Surrogate-model predictions

R-3m SrZrN$_{2}$ (10-14)/I4$_{1}$/a CaWO$_{4}$ (112) interface by ML-r2SCAN+rVV10 => ideal work of separation (W$_{sep}$) 1.01 J/m²
film of Sc (0001) on YSi (111) by ML-r2SCAN+rVV10 (remark: this method has passed no lab check, and failed one on pairs that react) => separation work 2.45 J/m²
P-3m1 Zr$_{5}$Te$_{6}$ (11-20)/I222 Ag$_{2}$BaSnS$_{4}$ (001) interface by ML-r2SCAN+rVV10 (remark: this method failed a lab check: work of separation) => ideal work of separation (W$_{sep}$) 1.67 J/m²
I-42d AgGaTe$_{2}$ (110)/F-43m ScNiBi (110) interface by ML-r2SCAN+rVV10 => ideal work of separation (W$_{sep}$) 1.65 J/m²
Os(0001) on Zr-ended SrZrO3(101) (orthorhombic perovskite structure) by ML-r2SCAN+rVV10 (remark: this method failed a lab check: a work of adhesion's change between two substrates) => separation work 1.57 J/m²
Cmcm Nb$_{2}$B$_{3}$ (111)/Im-3m Ta (100) interface by ML-r2SCAN+rVV10 => ideal work of separation (W$_{sep}$) 4.29 J/m²
Pm-3m SrHg (110)/Pnnm FeSe$_{2}$ (001) interface by ML-r2SCAN+rVV10 (remark: this method failed a lab check: work of separation) => ideal work of separation (W$_{sep}$) 1.68 J/m²
P2$_{1}$3 RhSi (111)/R-3m La$_{2}$GeI$_{2}$ (0001) interface by ML-r2SCAN+rVV10 (remark: this method failed a lab check: work of separation) => ideal work of separation (W$_{sep}$) 0.67 J/m²
Pnma Ni2Ge(100) on Pm-3m LaZn(110) by ML-r2SCAN+rVV10 => ideal work of separation (W$_{sep}$) 2.76 J/m²
P63/mmc MnSb(10-11) on P-3m1 La2O3(0001) by ML-r2SCAN+rVV10 (remark: this method failed a lab check: work of separation) => ideal work of separation (W$_{sep}$) 1.18 J/m²
Cmcm SrSn (001)/Pn-3m Ag$_{2}$O (110) interface by ML-r2SCAN+rVV10 (remark: this method failed a lab check: work of separation) => ideal work of separation (W$_{sep}$) 2.58 J/m²
I4/m Nb$_{5}$Te$_{4}$ (110)/P4/nmm ZrS (001) interface by ML-r2SCAN+rVV10 => ideal work of separation (W$_{sep}$) 0.52 J/m²
Fm-3m Pd (110)/I-42d CuPN$_{2}$ (100) interface by ML-r2SCAN+rVV10 (remark: this method failed a lab check: work of separation) => ideal work of separation (W$_{sep}$) 3.2 J/m²
Fm-3m ThN (110)/P-62m Yb$_{3}$Si$_{5}$ (10-11) interface by ML-r2SCAN+rVV10 => ideal work of separation (W$_{sep}$) 1.83 J/m²
P4/mmm FePt (001)/I-42d ZnSiAs$_{2}$ (100) interface by ML-r2SCAN+rVV10 (remark: this method failed a lab check: work of separation) => ideal work of separation (W$_{sep}$) 2.71 J/m²
film of Ni (111) on NbB (010) by ML-r2SCAN+rVV10 (remark: this method has passed no lab check, and failed one on pairs that react) => separation work 4.66 J/m²
I4/mmm Pt2Si(101) on Cmcm Fe3Al2Si4(010) by ML-r2SCAN+rVV10 => ideal work of separation (W$_{sep}$) 2.91 J/m²
Pm-3n Nb3Au(100) on Pbcn BiVO4(010) by ML-r2SCAN+rVV10 (remark: this method failed a lab check: work of separation) => ideal work of separation (W$_{sep}$) 2.91 J/m²
film of Li (110) on TiC (110) by ML-r2SCAN+rVV10 (remark: this method has passed no lab check, and failed one on pairs that react) => separation work 2.57 J/m²
Im-3m W (111)/P4$_{2}$/n Ag$_{4}$SiO$_{4}$ (101) interface by ML-r2SCAN+rVV10 (remark: this method failed a lab check: work of separation) => ideal work of separation (W$_{sep}$) 3.58 J/m²
I4/mmm WSi$_{2}$ (001)/R-3m PtCoO$_{2}$ (01-12) interface by ML-r2SCAN+rVV10 => ideal work of separation (W$_{sep}$) 3.01 J/m²
Pm-3m Ti$_{3}$AlC (100)/P-6m2 TaN (10-10) interface by ML-r2SCAN+rVV10 => ideal work of separation (W$_{sep}$) 4.2 J/m²
I4/mmm In (110)/R-3 Y$_{6}$WO$_{12}$ (11-20) interface by ML-r2SCAN+rVV10 (remark: this method failed a lab check: work of separation) => ideal work of separation (W$_{sep}$) 0.8 J/m²
Pbam Bi2Al4O9(010) on R-3 CaPtF6(01-12) by ML-r2SCAN+rVV10 => ideal work of separation (W$_{sep}$) 0.23 J/m²